Formula & Space group & Theory & Universal anisotropy index A^U \\
\hline
tetragonal Zr$_{3}$MnPd$_{12}$ & P4/mmm, No. 123 & ML-r2SCAN meta-GGA & 0.32 \\
trigonal Al$_{4}$Sn$_{3}$S$_{9}$ & P321, No. 150 & ML-r2SCAN meta-GGA & 0.67 \\
trigonal Ga$_{2}$P$_{4}$O$_{9}$ & P$\bar{3}$c1, No. 165 & ML-r2SCAN+U & 2.11 \\
Ba4PdPt & C2/c & ML-r2SCAN meta-GGA & 0.82 \\
monoclinic V$_{7}$Co$_{4}$Ni$_{28}$Pt & C2/m, No. 12 & ML-r2SCAN meta-GGA & 0.59 \\
hexagonal HfPd$_{2}$Zn$_{3}$ & P6/mmm, No. 191 & ML-r2SCAN meta-GGA & 0.088 \\
Ca5Al2P6 & Pbam & ML-r2SCAN meta-GGA & 0.114 \\
Ba6MgAl2 & Immm & ML-r2SCAN meta-GGA & 0.55 \\